Values estimated by a neural network for possibly hypothetical materials (not calculations)

- amorphous In19.3Si8.4W4.2Sn3.2O64.9: ML-r2SCAN+rVV10 (remark: a learned potential made the glass) mean nearest-neighbour bond distance 2.01 Å
- NbScCd2O6 (P21/c): ML-r²SCAN electron effective mass along [001] 0.5 m0
- Ga2InMg (P4/mmm): ML-r²SCAN Young's modulus 37 GPa
- Ta14Ga20H4Pd (I41/a): ML-r²SCAN Young's modulus 218 GPa
- NiCu4S4 (I-42m): ML-r²SCAN phonon contribution to the Helmholtz free energy (T = 1000 K) -364 meV/atom
- AlAgLa (Imm2): ML-r²SCAN reflectivity (650 nm) 57 %
- AlS (P63/mmc): ML-r2SCAN+rVV10 and r2SCAN polaronic binding energy of a conduction electron 33 meV
- B12H26Br2TlN6O8 (P-1): ML-r2SCAN+rVV10 shifted to the HSE06 gap optical constant n at 589 nm 1.7
- MnCuCs2Cl6 (P1): ML-r2SCAN+U shifted to the HSE06 gap 589 nm birefringence 0.6
- ZrPt5Al (Cmmm): ML-r²SCAN interband imaginary permittivity ε″ at 0.75 eV 20
- ScCeLa2S6 (P21/c): ML-r2SCAN shifted to the HSE06 gap long-wavelength Δn 0.05
- LaCsAs3 (C2/m): ML-r2SCAN+rVV10 shifted to the HSE06 gap energy at which direct absorption first reaches 1 per micrometre 1.4 eV
- Cd2Zn2PS2Br (P2221): ML-r²SCAN band gap pressure coefficient 53 meV/GPa
- Cr3MgO10 (Pbcn): ML-r²SCAN energy offset between the first and second valence bands 0.00 eV
- AgLu2Sb3O11 (Pn-3): ML-PBEsol predicted minimum vertical gap between the valence and conduction bands 0.8 eV
- Pd3AgAu2 (Cmmm): ML-r²SCAN interband imaginary permittivity ε″ at 1.5 eV 21